A fitted model's guesses for known or invented materials (not calculations)

ML-r2SCAN run on Ra4Bi6O13 (radium bismuth oxide) (#38) finished: lattice vibrational free energy at 100 K = 36 meV/atom
ML-r2SCAN run on YAg2In (P63/mmc) finished: imaginary part of the interband dielectric function at 1 eV = 22
ML-r²SCAN+rVV10 run on Rb2Cu2ZrS4 (rubidium copper zirconium sulfide) (#12) finished: cohesion energy = 4.4 eV atom⁻¹
ML-r2SCAN run on B1 Cs1 Na2 O3 (#59) finished: energy of the next conduction band above the lowest one = 1.3 eV
ML-r²SCAN shifted to the HSE06 gap run on Eu3TmH12O12 (P63/m) finished: birefringence at a wavelength of 589 nm = 0.03
ML-r²SCAN+rVV10 run on La2FeSb (Cmcm) finished: E_form (SOC) = -0.6 eV atom⁻¹
ML-r2SCAN run on Ca6 Hf1 K2 Mg3 S12 (#12) finished: volume = 23 Å3/atom
ML-r2SCAN run on intermetallic Nb2Pd9Ni (#123) finished: reflectivity at 633 nm = 64 %
ML-r2SCAN run on intermetallic Mg6NiAg2 (#189) finished: degree of spin polarization of the current = 22 %
ML-r2SCAN run on intermetallic Ca4InGa4Pt (#65) finished: imaginary part of the interband dielectric function at 5 eV = 5.5
ML-r2SCAN run on H1 O16 Rb5 Si4 Tb4 (#82) finished: maximum longitudinal piezoelectric coefficient e33* = 0.1 C m⁻²
ML-r²SCAN+rVV10 run on Re(0001)/zircon-type ZrSiO4(101) interface finished: interfacial distance = 2.3 Å